Values estimated by a neural network for materials that may not exist (not calculations).

When amorphous Si–La–O–N (27.5 at.% Si, 10.2 at.% La, 46.1 at.% O and 16.2 at.% N) is calculated with ML-r²SCAN+rVV10 (remark: a learned potential made the glass), the formation energy is -2.67 eV atom⁻¹. We ran ML-r²SCAN+rVV10 on Fe₃H₄ON₂S (P1̄) and found that its hole effective mass mp* is 10.9 m₀. When the lanthanum zirconium lead fluoride La₂ZrPb₃F₂₂ (Ibam) is calculated with ML-DFT-r2SCAN, the formation energy is -3.08 eV atom⁻¹. When the strontium iron scandium oxide Sr₃FeScO₆ (R3̄c) is calculated with ML-r²SCAN+U, the hole effective mass mp* is 7.2 m₀. When Ag₅AsS₄Cl₂ (Amm2) is calculated with ML-DFT-HSE06, the predicted E_gap is 1.88 eV. We ran ML-DFT-r2SCAN on the scandium tantalum oxide ScTa₇O₁₉ (P6̄c2) and found that its αV/3 at 300 K is 4.8 ppm/K. We ran ML-DFT-HSE06 on ordered Sr₀.₅Ca₀.₅BaNSF (Pmm2) and found that its predicted E_gap is 2.14 eV. When amorphous Ta₂₃.₂₇Zr₅.₆Hf₀.₅₉O₇₀.₅₄ is calculated with ML-DFT-r2SCAN (remark: a learned potential made the glass), the ε(0) is 19.7. We ran ML-r²SCAN+rVV10 on the (001) surface of Cu-Zn compound Cu₄Zn₅ (P4/mmm) and found that its WF is 4.27 eV. When ScLiSiO₄ (Pna2₁) is calculated with ML-DFT-r2SCAN, the low-frequency dielectric constant is 10.1. We ran ML-DFT-r2SCAN on the lanthanum magnesium indium germanide LaMgInGe₂ (P3m1) and found that its αV/3 at 300 K is 12.2 ppm/K. We ran ML-DFT-r2SCAN on the (0001) surface of Ti2NbCN2 (R-3m) and found that its γ_surf is 3.11 J m-2. We ran ML-DFT-r2SCAN on the a-SiO₂/a-HfO₂ interface with La–Sn oxide interlayer (cation ratio 75:25) (remark: a learned potential made the glass; this method failed a lab check; the HfO2 is largely crystalline) and found that its ΔVT is -0.525 V. We ran ML-DD-RSH-CAM on Mg_Dy in DyBr₃O₉ (P2₁/c) (remark: further charges may be stable; 4f levels left out) and found that its acceptor level (0/−) above Ev is 2.25 eV. When amorphous Ti58Al32Hf10 oxide is calculated with ML-DFT-r2SCAN (remark: a learned potential made the glass), the ε(0) is 20.7. When amorphous Sn71Al13In9Zn7 oxide is calculated with ML-r²SCAN+rVV10 (remark: a learned potential made the glass), the volumetric mass density is 6.26 g/cc. When the (131) surface of strontium aluminum germanide Sr₂AlGe₂ (C2/m) is calculated with ML-DFT-r2SCAN, the γ_surf is 0.60 J m-2. When the Y-Sc-Fe compound YScFe₂ (P4/mmm) is calculated with ML-DFT-r2SCAN, the Drude plasma energy ħΩ_p is 4.38 eV. When the titanium iron oxide TiFe₂O₄ (Fd3̄m) is calculated with ML-r²SCAN+U and HSE06, the low-frequency dielectric constant is 13.5. We ran ML-DFT-r2SCAN on Al₂GeS₄ (Cccm) and found that its αV/3 at 300 K is 18.6 ppm/K. When the lithium barium indium oxide LiBa₂InO₄ (I4̄) is calculated with ML-DFT-r2SCAN, the low-frequency dielectric constant is 18.8. We ran ML-DFT-r2SCAN on ScPt3 on GaN(10-10) and found that its energy per unit interface area is 1.15 J m-2. When the PtSn–O-terminated diamond(110) interface is calculated with ML-DFT-r2SCAN, the energy per unit interface area is 2.02 J m-2. We ran ML-DFT-r2SCAN on a V₃Hf electrode on a-Al₂O₃ (remark: a learned potential made the glass) and found that its unrelaxed work of separation is 3.53 J m-2.